# Properties predicted by machine learning for real and hypothetical materials

Task: estimate the ML-r2SCAN and r2SCAN+rVV10 result for Cs2Cu2SeS in Amm2.
Answer: static relative permittivity 6.7

Task: estimate the ML-r2SCAN with HSE06 band edges result for V2C on InGaAs2(001) (remark: this method failed a lab check).
Answer: electron injection barrier -0.09 eV